Estimates for ideal, clean interfaces

When a film of TiO2(110) (P42/mnm) on hexagonal AlN(0001)A is calculated with ML-r²SCAN+rVV10, the interface separation energy is 1.53 J m-2.